Surrogate-model predictions

TaIr3(110) deposited on SrTl(110) / ML-r2SCAN+rVV10 / work per unit area to separate the interface into two free surfaces 3.29 J/m²